Ca₅Ni₂Sb in I4/mcm was studied in ML-r2SCAN+rVV10, where its E_f equals -0.4 eV/atom. Within ML-HSE06 + SOC, the Al₀.₈₁₂₅Ga₀.₁₈₇₅N/In₀.₀₆₂₅Ga₀.₉₃₇₅N interface on GaN(101̄0) (remark: this method failed a lab check) is found to have a ΔEc (In₀.₀₆₂₅Ga₀.₉₃₇₅N relative to Al₀.₈₁₂₅Ga₀.₁₈₇₅N) of -1.0 eV.